Surrogate-model predictions

{"formula": "Y5Ge3 (0001) (P63/mcm) on an Ag (111) (Fm-3m) substrate", "xc": "surrogate r2SCAN+rVV10", "work of separation [J m-2]": 1.8}
{"formula": "I4/mmm Y2BiO2(103) on Fm-3m KF(100)", "xc": "surrogate r2SCAN+rVV10", "remark": "this method failed a lab check: work of separation", "work of separation [J m-2]": 0.6}